formula & space group & theory & vibrational free energy (298 K) [meV/atom] \\
\hline
Mn₂CeSi₂ & I4/mmm & ML-DFT-r2SCAN & -1 \\
triclinic Pr$_{2}$FeYO$_{6}$ & P$\bar{1}$ & ML-r2SCAN+U & 25 \\
RbGeClO6 & P6322 & ML-DFT-r2SCAN & 55 \\
orthorhombic Cu$_{3}$NbO$_{2}$Se$_{2}$ & Cmm2 & ML-r2SCAN+rVV10 & -9 \\